ML-r²SCAN gives hexagonal Ag6PtTa [P-6m2, #187] an intraband plasma frequency of 3.86 eV.
ML-r²SCAN+rVV10 with HSE06 band edges gives P6/mmm NdGa2(0001)/F-43m GaAs(110) (remark: this method failed a lab check; 4f levels left out) a Schottky barrier height for electrons of 0.76 eV.
ML-r²SCAN gives rhombohedral Al2CIrTi3 [R32, #155] a bulk resistivity at room temperature of 87 μΩ cm.
ML-r²SCAN+rVV10 predicts that the rhombohedral BiPS6SiSn (10-17) surface [R3, #146] has a surface energy of 0.27 J/m^2.
ML-r²SCAN+rVV10 predicts that monoclinic Al4Ca16N5 [C2/m, #12] has a predicted bandgap energy of 0.00 eV.
ML-r²SCAN+rVV10 gives amorphous Zn67Zr20Hf13 oxide (remark: a learned potential made the glass) a density ρ of 6.23 g cm⁻³.
ML-r²SCAN gives orthorhombic AsCu3Mo3Se3 [Pmma, #51] a shear modulus of 26.4 GPa.
ML-HSE predicts that strontium lanthanum silicon tantalum oxide glass (La/(Sr+La+Si+Ta) = 0.42, Si/(Sr+La+Si+Ta) = 0.08, Ta/(Sr+La+Si+Ta) = 0.07) (remark: a learned potential made the glass) has a predicted electronic gap counting tail states of 4.59 eV.